Within ML-DFT (r2SCAN), amorphous Si29Ag25S46 (remark: a learned potential made the glass) is found to have a static dielectric constant ε$_0$ of 11.